Estimated by a model fitted to DFT

Task: estimate the ML-predicted r2SCAN+rVV10 result for Mo2GaC(0001) on magnesium chloride (0001) (remark: this method failed a lab check: work of separation).
Answer: ideal work of separation 0.37 J m⁻²

Q: What does ML-predicted r2SCAN+rVV10 give for germanium monosulfide (001) on gallium germanium telluride (0001)?
A: The ideal work of separation is 0.22 J m⁻².

Task: estimate the ML-predicted r2SCAN+rVV10 result for Pm-3m CsHgF3(110) on F-43m TiPtSn(110).
Answer: ideal work of separation 2.48 J m⁻²

Task: estimate the ML-predicted r2SCAN+rVV10 result for Sr3SnO(110) on indium(101).
Answer: ideal work of separation 1.12 J m⁻²

Q: What does ML-predicted r2SCAN+rVV10 give for strontium(0001) on tetragonal zirconia(100) (remark: this method failed a lab check: work of separation)?
A: The ideal work of separation is 1.3 J m⁻².

Task: estimate the ML-predicted r2SCAN+rVV10 result for rubidium hexachloroplatinate (110) on CaIn2P2(0001).
Answer: ideal work of separation 0.6 J m⁻²

Task: estimate the ML-predicted r2SCAN+rVV10 result for tungsten carbide (10-10) on ferroelectric orthorhombic zirconia(110) (remark: this method failed a lab check: work of separation).
Answer: ideal work of separation 1.51 J m⁻²

Task: estimate the ML-predicted r2SCAN+rVV10 result for TiIr3(111) on niobium(110).
Answer: ideal work of separation 5.39 J m⁻²

Q: What does ML-predicted r2SCAN+rVV10 give for PrMg2(100) on hafnium(10-10)?
A: The ideal work of separation is 2.54 J m⁻².

Task: estimate the ML-predicted r2SCAN+rVV10 result for CaAg(010) on RbSmS2(0001) (remark: this method failed a lab check: work of separation).
Answer: ideal work of separation 0.3 J m⁻²

Q: What does ML-predicted r2SCAN+rVV10 give for zinc orthostannate (001) [spinel (100)] on mercuric iodide (001)?
A: The ideal work of separation is 0.43 J m⁻².

Q: What does ML-predicted r2SCAN+rVV10 give for Fm-3m InTe(100) on I4/mmm SnF4(001) (remark: this method failed a lab check: work of separation)?
A: The ideal work of separation is 0.33 J m⁻².

Task: estimate the ML-predicted r2SCAN+rVV10 result for YPt3(110) on Nb2B3(010).
Answer: ideal work of separation 4.75 J m⁻²

Task: estimate the ML-predicted r2SCAN+rVV10 result for divanadium carbide (110) on Nb3Pt(110).
Answer: ideal work of separation 5.51 J m⁻²

Q: What does ML-predicted r2SCAN+rVV10 give for gold(111) on dimolybdenum nitride (100)?
A: The ideal work of separation is 2.72 J m⁻².

Q: What does ML-predicted r2SCAN+rVV10 give for silicon carbide (100) (F-43m) on TbNiSb(110)?
A: The ideal work of separation is 3.41 J m⁻².